crystal & space group & method & plasma energy [eV] \\
\hline
Al$_{2}$Au$_{2}$PtSb$_{2}$ & C2/m, no. 12 & ML-r²SCAN & 5.28 \\
AlTi$_{2}$ & I4/mmm, no. 139 & ML-r²SCAN & 3.33 \\